Calculated results with some random noise added

approximate HSE06 run on monoclinic HfO2, Lu on Hf's site next to interstitial Li (remark: some electrons of Lu_Hf–Li_i(-2) may be the host's own; some electrons of Li_i(-1) may be the host's own) finished: reaction energy gain for Lu_Hf(-1) + Li_i(-1) → Lu_Hf–Li_i(-2) = -0.27 eV